Estimated by a model fitted to DFT

{"compound": "tetragonal manganese aluminum (001) with a rhombohedral bismuth (0001) overlayer", "method": "ML-predicted r²SCAN+rVV10", "work of separation [J/m²]": 1.47}
{"compound": "Pm-3n Cr3Si(111) on Pm-3m Na3OCl(100)", "method": "ML-predicted r²SCAN+rVV10", "remark": "this method failed a lab check: work of separation", "work of separation [J/m²]": 2.15}
{"compound": "cubic cadmium telluride (110) with a cubic SrPd2 (110) overlayer", "method": "ML-predicted r²SCAN+rVV10", "remark": "this method failed a lab check: work of separation", "work of separation [J/m²]": 1.36}
{"compound": "Tl(0001) on TiSi(210) (FeB structure)", "method": "ML-predicted r²SCAN+rVV10", "remark": "this method has passed no lab check, and failed one on pairs that react", "work of separation [J/m²]": 1.18}